Crystal  Functional  Remark  ε_s
Si21.4Bi12.9Ga1.4O64.3 glass  ML-r²SCAN  a learned potential made the glass  10